ML-r2SCAN+rVV10 gives TaAg₃Se₃Te [R3m, no. 160] (temp. 300 K) a κph with boundary scattering for 100 nm grains of 0.9 W m-1 K-1.
ML-r2SCAN shifted to the HSE06 gap predicts that La₂PH₂I [P-3m1, no. 164] has a Δn(589 nm) of 0.09.
ML-r²SCAN predicts that Ge2Co3 [I4/mmm] has a lowest principal unscreened plasma frequency of 3.7 eV.
ML-r2SCAN+rVV10 predicts that the sodium mercury chloride NaHg₅Cl₁₁ [C2/m, no. 12] has a C13 of 14 GPa.